Predictions of a model fitted to DFT for materials that may not exist.

Be2TaN3 (Imm2, No. 44) / ML-r2SCAN+rVV10 / estimated electronic band gap: 1.80 eV
Te2S3 (P3221) / ML-TASK / estimated electronic band gap: 1.26 eV